Estimates, from a fitted model

Columns: ML-estimated band gap [eV]; ML-estimated thermal conductivity [W/(m K)]; ML-estimated bulk modulus K [GPa]; ML-estimated volume per atom [Å^3]
Ba0.88Ca0.12NiSO = 1.1 1.93 57 18.5
Ru₂Cs₃Cl₁₀O = 1.1 0.59 11.8 29
BaZnSnSe4 = 2.3 0.85 28.7 30
ScF₃C₃O₆ = 6.6 3.05 18.3 13.5
NaIn₀.₈₆Fe₀.₁₄O₂ = 2.9 3.97 110 12.1
InAs₀.₄₉Sb₀.₅₁ (F4̄3m) = 0.14 8.7 54 31
Tm₁.₉₆Lu₀.₀₄O₃ = 5.4 8.1 150 14.4
Ag2Hg3Se8Si2 = 1.7 0.332 39.1 25
Nb₁.₉₅Ta₀.₀₅Bi₂PbO₉ = 3.0 1.14 85 13.8
Cu₂MnGeTe₄ = 0.9 2.32 50.0 27
CdZnGeSe₄ = 2.1 1.54 41.8 25
Rb₂Mo₀.₉₄W₀.₀₆O₄ = 4.7 1.28 25.5 20
HfSe₂Tl = 0.8 5.2 48.0 25
Cs2Ni3S4 (Ibam) = 1.4 1.77 25.2 24
Tl0.8In0.91Ge0.09Se2 = 1.8 0.441 24.1 29
GdKGeTe₄ = 1.1 0.70 19.5 35